Machine-learning estimates, not calculations

We ran ML-r2SCAN+rVV10 on the Pt2Si (101)/MnF2 (100) interface (remark: this method failed a lab check: work of separation) and found that its interfacial work of separation is 0.43 J/m2.
We ran ML-r2SCAN+rVV10 on the ScB12 (100)/YNi2 (100) interface and found that its interfacial work of separation is 4.42 J/m2.
When the Tl (0001)/LiCl (100) interface is calculated with ML-r2SCAN+rVV10 (remark: this method failed a lab check: work of separation), the interfacial work of separation is 0.3 J/m2.
When P42/mnm IrO2(101) on P63/mmc Ti2AlC(0001) is calculated with ML-r2SCAN+rVV10, the interfacial work of separation is 6.59 J/m2.
We ran ML-r2SCAN+rVV10 on the Nb4N5 (001)/P (010) interface (remark: this method failed a lab check: work of separation) and found that its interfacial work of separation is 0.86 J/m2.
When the In (110)/PtTe (0001) interface is calculated with ML-r2SCAN+rVV10, the interfacial work of separation is 0.75 J/m2.
When Fm-3m Co2MnSi(111) on Immm Nb3B4(001) is calculated with ML-r2SCAN+rVV10, the interfacial work of separation is 4.88 J/m2.
When the Cd (10-10)/VIr3 (111) interface is calculated with ML-r2SCAN+rVV10, the interfacial work of separation is 2.84 J/m2.
We ran ML-r2SCAN+rVV10 on the YPt3 (111)/K2PdCl6 (111) interface (remark: this method failed a lab check: work of separation) and found that its interfacial work of separation is 1.47 J/m2.
We ran ML-r2SCAN+rVV10 on the Ti3O (10-11)/NbO (100) interface and found that its interfacial work of separation is 3.63 J/m2.
We ran ML-r2SCAN+rVV10 on P63mc ZnO(10-10) on R-3 CaSnO3(01-12) and found that its interfacial work of separation is 1.31 J/m2.
We ran ML-r2SCAN+rVV10 on the V (110)/Cs2SnCl6 (110) interface (remark: this method failed a lab check: work of separation) and found that its interfacial work of separation is 1.51 J/m2.
When the Cu (100)/TiNiSn (110) interface is calculated with ML-r2SCAN+rVV10 (remark: this method failed a lab check: work of separation), the interfacial work of separation is 3.05 J/m2.
When the tetragonal GeO2 (110)/ZnRh2O4 (110) interface is calculated with ML-r2SCAN+rVV10, the interfacial work of separation is 1.93 J/m2.
We ran ML-r2SCAN+rVV10 on the CuGaS2 (110)/CaPtF6 (01-12) interface and found that its interfacial work of separation is 0.52 J/m2.
We ran ML-r2SCAN+rVV10 on the In (101)/V3Sb (111) interface and found that its interfacial work of separation is 2.65 J/m2.
When the IrSi (011)/Cs2S (100) interface is calculated with ML-r2SCAN+rVV10 (remark: this method failed a lab check: work of separation), the interfacial work of separation is 0.89 J/m2.
We ran ML-r2SCAN+rVV10 on the Pd3Sn (111)/NbIr (100) interface and found that its interfacial work of separation is 3.63 J/m2.
We ran ML-r2SCAN+rVV10 on the TaNi2 (112)/Cu2CdSnTe4 (001) interface (remark: this method failed a lab check: work of separation) and found that its interfacial work of separation is 2.47 J/m2.
When the PtSb (10-11)/Mo3B2 (110) interface is calculated with ML-r2SCAN+rVV10, the interfacial work of separation is 3.63 J/m2.
We ran ML-r2SCAN+rVV10 on the Sr3BiN (110)/Te2O5 (001) interface and found that its interfacial work of separation is 2.02 J/m2.
When the ZrGe (110)/CuAu3 (100) interface is calculated with ML-r2SCAN+rVV10, the interfacial work of separation is 2.64 J/m2.
When Im-3m Fe(110) on Pmn21 Cu3PSe4(010) is calculated with ML-r2SCAN+rVV10 (remark: this method failed a lab check: work of separation), the interfacial work of separation is 2.12 J/m2.
When the Pd7Se4 (010)/Nb5N6 (10-12) interface is calculated with ML-r2SCAN+rVV10, the interfacial work of separation is 2.19 J/m2.